According to ML-r2SCAN with HSE06 band edges, Mg incorporated on the Al sublattice (Mg_Al) in mullite-type Bi₂Al₄O₉ (remark: further charges may be stable) has an E(0/+) - E_VBM of 0.32 eV.

At the ML-HSE06 level, a vacant Bi site (Va_Bi) in Li₁₁TiBi₅ (Cm) (remark: further charges may be stable) shows an E(0/+) - E_VBM of 0.47 eV.

At the ML-HSE06 level, Al incorporated on the Mn sublattice (Al_Mn) in MnMoN₂ (P6₃/mmc) (remark: further charges may be stable) shows an E(0/+) - E_VBM of 1.00 eV.

At the ML-r2SCAN with HSE06 band edges level, N incorporated on the O sublattice (N_O) in lithium orthogermanate (Cmcm) (remark: further charges may be stable) shows an E(0/+) - E_VBM of 1.41 eV.

At the ML-HSE06 level, La incorporated on the Ba sublattice (La_Ba) in barium yttrium tantalate (I4/m) (remark: further charges may be stable) shows an E(0/+) - E_VBM of 4.84 eV.

According to ML-r2SCAN with HSE06 band edges, Ge incorporated on the P sublattice (Ge_P) in cubic magnesium phosphide (remark: further charges may be stable) has an E(0/+) - E_VBM of 0.54 eV.

At the ML-r2SCAN with HSE06 band edges level, Zn on Ni's site in Zn2NiS3 (Fdd2) (remark: further charges may be stable) shows an E(0/+) - E_VBM of 0.23 eV.

According to ML-HSE06, interstitial O (Oᵢ) in yttrium orthosilicate (P1̄) (remark: further charges may be stable) has an E(0/+) - E_VBM of 0.96 eV.

At the ML-HSE06 level, a S antisite on the N site (S_N) in Li₈N₂S (I4₁md) (remark: further charges may be stable) shows an E(0/+) - E_VBM of 3.11 eV.

At the ML-r2SCAN with HSE06 band edges level, interstitial O (Oᵢ) in Pa₂MoO₈ (P1) (remark: further charges may be stable) shows an E(0/+) - E_VBM of 1.37 eV.

At the ML-r2SCAN with HSE06 band edges level, Gd incorporated on the Ca sublattice (Gd_Ca) in CaHgAsF (P4/nmm) (remark: further charges may be stable; 4f levels left out) shows an E(0/+) - E_VBM of 1.02 eV.

According to ML-DD-RSH-CAM, S vacancy in La3ScS6 (R-3) (remark: further charges may be stable) has an E(0/+) - E_VBM of 3.34 eV.